Estimates for ideal, clean interfaces

[surrogate r2SCAN+rVV10] NbSi2(0001) (P6_222) grown on Y4C5(010) (Pbam): separation work = 2.99 J m-2
[surrogate r2SCAN+rVV10] P-6m2 NbN(10-10) on Cmcm CrB(010): separation work = 4.94 J m-2
[surrogate r2SCAN+rVV10] AuSn(10-11) (P6_3/mmc) grown on TaO2(110) (P4_2/mnm): separation work = 1.23 J m-2
[surrogate r2SCAN+rVV10] FeSi2(010) (Cmce) grown on SmSF(001) (P4/nmm): separation work = 0.95 J m-2
[surrogate r2SCAN+rVV10] Ti2C(100) (Fd-3m) grown on SrGa4(112) (I4/mmm): separation work = 2.36 J m-2
[surrogate r2SCAN+rVV10] HgIn(01-12) (R-3m) grown on TaON(100) (P2_1/c) (remark: this method failed a lab check: work of separation): separation work = 0.82 J m-2
[surrogate r2SCAN+rVV10] Fm-3m YSe(100) on I-4 ZnIn2Te4(100) (remark: this method failed a lab check: work of separation): separation work = 0.73 J m-2
[surrogate r2SCAN+rVV10] ScNi2(111) (Fd-3m) grown on GeO2(10-11) (P3_121) (remark: this method failed a lab check: work of separation): separation work = 3.2 J m-2
[surrogate r2SCAN+rVV10] W2C(010) (Pbcn) grown on AlB2(0001) (P6/mmm): separation work = 4.34 J m-2
[surrogate r2SCAN+rVV10] RbI(100) (Fm-3m) grown on SrHfO3(010) (Pnma): separation work = 0.47 J m-2
[surrogate r2SCAN+rVV10] Ir(001) on MgWO4(−111) (wolframite structure) (remark: this method failed a lab check: a work of adhesion's change between two substrates): ideal work of separation (W_sep) = 1.28 J m-2
[surrogate r2SCAN+rVV10] LiGa(110) (Fd-3m) grown on CuAlTe2(110) (I-42d) (remark: this method failed a lab check: work of separation): separation work = 1.16 J m-2
[surrogate r2SCAN+rVV10] I41/amd YSi2(001) on R-3m NaErS2(10-14) (remark: this method failed a lab check: work of separation): separation work = 0.65 J m-2
[surrogate r2SCAN+rVV10] ZrGe2(010) (Cmcm) grown on CuAl2(211) (I4/mcm): separation work = 2.6 J m-2
[surrogate r2SCAN+rVV10] Gd2BiO2(001) (I4/mmm) grown on Co(111) (Fm-3m): separation work = 2.72 J m-2
[surrogate r2SCAN+rVV10] Fd-3m YNi2(100) on P4/nmm BiOCl(001) (remark: this method failed a lab check: work of separation): separation work = 0.83 J m-2